Surrogate-model predictions

Compound, Method, Remark, Ideal work of separation [J/m²]
PtSe₂(0001) on top of SnO₂(100), ML-estimated r2SCAN+rVV10, this method failed a lab check: work of separation, 0.4